# Learned estimates of DFT results for possibly hypothetical materials (not simulated directly)

When the (111) surface of HNO3 (Pnma) is calculated with ML-r2SCAN meta-GGA, the energy of occupied surface states above the valence band maximum is 0.236 eV. We ran ML-r2SCAN meta-GGA on the (101̄) facet of B5 H2 K3 O10 (C2, no. 5) and found that its energy of occupied surface states above the valence band maximum is 0.66 eV. We ran ML-r2SCAN+rVV10 on the (001) facet of Ba7 Sb4 Se13 (C2/c, no. 15) and found that its energy of occupied surface states above the valence band maximum is 0.201 eV. We ran ML-r2SCAN+U on the (011) facet of lutetium cobaltite (P1̄, no. 2) and found that its energy of occupied surface states above the valence band maximum is 0.320 eV. When the (111) surface of LaAgOS (P4/nmm) is calculated with ML-r2SCAN meta-GGA, the energy of occupied surface states above the valence band maximum is 0.383 eV. When the (100) facet of Mn1 N2 Sn1 (Pna2₁, no. 33) is calculated with ML-r2SCAN meta-GGA, the energy of occupied surface states above the valence band maximum is 0.235 eV. We ran ML-r2SCAN meta-GGA on the (001) surface of KNbI6 (P42/mcm) and found that its energy of occupied surface states above the valence band maximum is 0.154 eV. We ran ML-r2SCAN+U on the (112̄0) facet of rhombohedral mercury titanate (R3c, no. 161) and found that its energy of occupied surface states above the valence band maximum is 0.247 eV. When the (112̄0) facet of La1 O6 Ti1 V1 (P312, no. 149) is calculated with ML-r2SCAN meta-GGA, the energy of occupied surface states above the valence band maximum is 0.222 eV. We ran ML-r2SCAN meta-GGA on the (213̄4) facet of In6 O12 W1 (R3̄, no. 148) and found that its energy of occupied surface states above the valence band maximum is 0.85 eV. When the (010) facet of Ba1 Mg1 S2 (Cmcm, no. 63) is calculated with ML-r2SCAN+rVV10, the energy of occupied surface states above the valence band maximum is 0.363 eV. When the (401) facet of Cl1 F2 Fe1 (C2/m, no. 12) is calculated with ML-r2SCAN+U+rVV10, the energy of occupied surface states above the valence band maximum is 0.316 eV. When the (001) surface of SrHo2S4 (Pnma) is calculated with ML-r2SCAN meta-GGA, the energy of occupied surface states above the valence band maximum is 0.129 eV. We ran ML-r2SCAN meta-GGA on the (010) facet of calcium metatantalate (Pnma, no. 62) and found that its energy of occupied surface states above the valence band maximum is 0.344 eV. We ran ML-r2SCAN+U on the (001) facet of tavorite iron fluorosulfate (C2/c, no. 15) and found that its energy of occupied surface states above the valence band maximum is 0.56 eV. When the (001) facet of Ag1 B1 P4 Si2 (I4̄2m, no. 121) is calculated with ML-r2SCAN meta-GGA, the energy of occupied surface states above the valence band maximum is 0.168 eV. We ran ML-r2SCAN meta-GGA on the (011̄2) facet of magnesium orthovanadate (R3̄m, no. 166) and found that its energy of occupied surface states above the valence band maximum is 0.67 eV. When the (110) facet of As2 Ba1 Mg1 O8 (P2₁/c, no. 14) is calculated with ML-r2SCAN+U, the energy of occupied surface states above the valence band maximum is 0.461 eV. We ran ML-r2SCAN meta-GGA on the (101) facet of Be1 Cd1 Te2 (Cm, no. 8) and found that its energy of occupied surface states above the valence band maximum is 0.207 eV. We ran ML-r2SCAN meta-GGA on the (110) facet of Ba1 Cl4 Cu1 (Cmc2₁, no. 36) and found that its energy of occupied surface states above the valence band maximum is 0.171 eV. We ran ML-r2SCAN+rVV10 on the (110) facet of Cl12 Cs2 Pd1 Pt1 Rb2 (P1̄, no. 2) and found that its energy of occupied surface states above the valence band maximum is 0.168 eV. We ran ML-r2SCAN meta-GGA on the (011) facet of Ge1 O4 Ra2 (P2₁/c, no. 14) and found that its energy of occupied surface states above the valence band maximum is 0.434 eV. We ran ML-r2SCAN meta-GGA on the (010) surface of Cd3V2O8 (Fmmm) and found that its energy of occupied surface states above the valence band maximum is 0.288 eV. When the (103) facet of potassium hypomanganate (I4̄2m, no. 121) is calculated with ML-r2SCAN+U, the energy of occupied surface states above the valence band maximum is 0.249 eV.